# ML estimates

Within ML-r2SCAN, RaLaSrNbO6 (P1) is found to have a largest thin-film piezoelectric coefficient e31,f of 0.74 C/m². Within ML-r²SCAN+rVV10 and PBEsol+U, MnAl2TeSe3 (P1) is found to have a largest thin-film piezoelectric coefficient e31,f of 0.169 C/m². Within ML-r2SCAN, Sr2WO5 (C2) is found to have a largest thin-film piezoelectric coefficient e31,f of 0.73 C/m². Within ML-r2SCAN, Na2MnSe2 (Cmc21) is found to have a largest thin-film piezoelectric coefficient e31,f of 0.270 C/m². Within ML-r²SCAN and PBEsol+U, Zn4MnS5 (Cm) is found to have a largest thin-film piezoelectric coefficient e31,f of 0.147 C/m². SrScAsS (R3m) was studied in ML-r²SCAN+rVV10 and r²SCAN, where its largest thin-film piezoelectric coefficient e31,f equals 0.179 C/m². Within ML-r2SCAN, Ag4(SO4)Mo (P213) is found to have a largest thin-film piezoelectric coefficient e31,f of 0.162 C/m². Within ML-r2SCAN, Ga3InP4 (P-43m) is found to have a largest thin-film piezoelectric coefficient e31,f of 0.104 C/m².